monoclinic VFeZnO5 [P21/m, monoclinic] by ML-HSE06 hybrid DFT -> predicted bandgap 3.49 eV